Output of a DFT surrogate for known or invented materials (not calculations)

Calculations on an oxygen vacancy in BaBi2Ga4O10 (P21/c, #14) with ML-r²SCAN with HSE06 band edges (remark: further charges may be stable) yield a (0/+) defect level above the top of the valence band of 2.35 eV.
With ML-DFT-HSE06, we obtain for praseodymium on the barium site in BaLa2ZnS5 (I4/mcm, #140) (remark: further charges may be stable; 4f levels left out) a (0/+) defect level above the top of the valence band of 2.32 eV.